Surrogate-model predictions

## rhombohedral lanthanum aluminum oxide, interstitial vanadium diffusion, +1 charge state
ML-HSE06 results
migration barrier: 1.56 eV